At the ML-DFT (r2SCAN) level, ZnMgAs (No. 189) shows a compression modulus of 67 GPa.

According to ML-DFT (r2SCAN), TlRu31Ge16 (No. 217) has a modulus of rigidity (G) of 88 GPa.

At the ML model of a dielectric-dependent hybrid + spin-orbit coupling level, LaIn0.25Lu0.75O3/YScO3 on PbHfO3(001) (remark: this method failed a lab check) shows a conduction band discontinuity ΔE_c (positive if higher in YScO3) of -0.08 eV.

According to ML-r²SCAN+rVV10, Mo2YCsO8 (No. 13) has a formation energy of -2.66 eV per atom.

At the ML model of a learned potential level, amorphous Si45Se55 shows a density of 3.13 g/cc.

According to ML-DFT (r2SCAN), ZnMg2K2GeSe6 (No. 5) has a static dielectric constant of 8.4.

According to ML-DFT (r2SCAN), In6Sc9Y3Ge2N2 (No. 166) has a modulus of rigidity (G) of 57 GPa.

At the ML-DFT (r2SCAN) level, Mo3Al4B2 (P2/c) shows a modulus of rigidity (G) of 111 GPa.

At the ML-DFT (r2SCAN) level, α-Ga2O3 (0001) with a Pt2Si overlayer shows an interface energy per unit area of 0.42 J/m^2.

At the ML-DFT (r2SCAN) level, AlSb (001) with a Ta overlayer shows an interface energy per unit area of 0.88 J/m^2.

According to ML-HSE06 + spin-orbit coupling, Zn0.6875Mg0.3125Se0.0625Te0.9375/InGaSb (In fraction 0.625), (110) orientation, at the in-plane lattice constant of GaSb (remark: this method failed a lab check) has a valence band discontinuity ΔE_v (positive if higher in Zn0.6875Mg0.3125Se0.0625Te0.9375) of -1.23 eV.

At the ML-r²SCAN+rVV10 level, the Sr2NaSbTe(101) surface (No. 123) shows a VBM depth below vacuum of 3.12 eV.

According to ML-DFT (r2SCAN), Mg4As2O (No. 139) has a compression modulus of 81 GPa.

According to ML-hybrid DFT (HSE06), YTl3Te2PtSe (No. 25) has an estimated energy gap of 0.00 eV.

At the ML-r²SCAN+rVV10 with HSE06 band edges level, an Al (111) contact to monolayer SnS2 (remark: this method failed a lab check) shows an n-type barrier height of 0.88 eV.

According to ML-DFT (r2SCAN), barium hexafluoronickelate(IV) (No. 12) has a modulus of rigidity (G) of 23.8 GPa.